Estimated by a model fitted to DFT

[ML-predicted r²SCAN+rVV10] Pnma NiSi(001) on P213 OsSi(100) (remark: this method failed a lab check: work of separation): work of separation = 3.76 J/m²
[ML-predicted r²SCAN+rVV10] tetragonal Ta5Si3(110)/tetragonal NbP(001) stack: work of separation = 4.46 J/m²
[ML-predicted r²SCAN+rVV10] Fm-3m Yb(100) on I4/mmm NbGa3(001): work of separation = 2.37 J/m²
[ML-predicted r²SCAN+rVV10] orthorhombic ScAlN2(010) [wurtzite (10-10)]/cubic Mg2Sn(110) stack: work of separation = 2.06 J/m²
[ML-predicted r²SCAN+rVV10] TiSi2(111) (Fddd)/body-centered tetragonal Pa(101) stack: work of separation = 3.5 J/m²
[ML-predicted r²SCAN+rVV10] hexagonal Ti3Se4(10-10)/half-Heusler TmNiSb(110) stack (remark: this method failed a lab check: work of separation): work of separation = 1.45 J/m²
[ML-predicted r²SCAN+rVV10] orthorhombic Ti3B4(001)/trigonal TiS2(0001) stack (remark: this method failed a lab check: work of separation): work of separation = 2.5 J/m²
[ML-predicted r²SCAN+rVV10] Pnnm PtGe2(110) on F-43m VFeSb(100) (remark: this method failed a lab check: work of separation): work of separation = 2.27 J/m²
[ML-predicted r²SCAN+rVV10] MgCu2-type HfMo2(111)/hexagonal NiSb(0001) stack: work of separation = 4.26 J/m²
[ML-predicted r²SCAN+rVV10] 3C-Ag(110)/cubic ZrRu(110) stack: work of separation = 2.77 J/m²
[ML-predicted r²SCAN+rVV10] P63/mcm Hf5Ge3(10-10) on Pm-3m Ti3AlN(100): work of separation = 3.39 J/m²
[ML-predicted r²SCAN+rVV10] monoclinic NbSb2(001)/β-Ta2N(10-10) stack: work of separation = 3.62 J/m²